# Machine-learning estimates for possibly hypothetical materials

ML-r²SCAN run on Sr5Ca5Ag4F24 in Aem2 finished: n-type DOS effective mass = 0.6 m_e
ML-r²SCAN+U run on Sr2MnO4 in P21/c finished: n-type DOS effective mass = 7 m_e
ML-r²SCAN+U run on AcGaO3 in R-3c finished: n-type DOS effective mass = 0.3 m_e
ML-r²SCAN+U run on RaMgVF6 in P-31c finished: n-type DOS effective mass = 0.4 m_e
ML-r²SCAN+U run on MnAl4MoP4O19 in Cmc21 finished: n-type DOS effective mass = 15 m_e
ML-r²SCAN run on Ba2LaOsO6 in P21/c finished: n-type DOS effective mass = 1.2 m_e
ML-r²SCAN run on Na5P3O10·6H2O in P-1 finished: n-type DOS effective mass = 0.5 m_e
ML-r²SCAN run on Li18AcSbSO14 in Cmcm finished: n-type DOS effective mass = 1.6 m_e
ML-r²SCAN+rVV10 run on CuAl5Te8 in P-42m finished: n-type DOS effective mass = 0.7 m_e
ML-r²SCAN+rVV10 run on CdZnBe3S5 in P1 finished: n-type DOS effective mass = 0.7 m_e
ML-r²SCAN+rVV10 run on Pb4MgS5 in I4/m finished: n-type DOS effective mass = 0.4 m_e
ML-r²SCAN run on Y3ScSiGe3O14 in Amm2 finished: n-type DOS effective mass = 0.5 m_e
ML-r²SCAN run on K3Ac(ScO3)2 in P-3m1 finished: n-type DOS effective mass = 0.9 m_e
ML-r²SCAN run on CsAgLa2O4 in Cmcm finished: n-type DOS effective mass = 1.4 m_e
ML-r²SCAN+rVV10 run on AsTeCl in R3m finished: n-type DOS effective mass = 0.6 m_e
ML-r²SCAN+U run on MnH2Se2O8 in P21/c finished: n-type DOS effective mass = 0.5 m_e
ML-r²SCAN+U run on Mg2Ti3Nb(VO4)6 in R3 finished: n-type DOS effective mass = 5 m_e
ML-r²SCAN+rVV10 run on CaZnCd2Hg4Te8 in R3 finished: n-type DOS effective mass = 0.07 m_e
ML-r²SCAN+U run on Sr12Nd11Ga2Re2O46 in P1 finished: n-type DOS effective mass = 8 m_e
ML-r²SCAN+U run on BaCa2CoF8 in P2/m finished: n-type DOS effective mass = 22 m_e
ML-r²SCAN run on CaSi3S2 in R-3m finished: n-type DOS effective mass = 0.8 m_e
ML-r²SCAN+rVV10 run on Rb3CuCl5 in Ibam finished: n-type DOS effective mass = 12 m_e
ML-r²SCAN+U run on LiCoMn3O8 in P213 finished: n-type DOS effective mass = 3 m_e
ML-r²SCAN+rVV10 run on SmAsTe in Pnma finished: n-type DOS effective mass = 0.3 m_e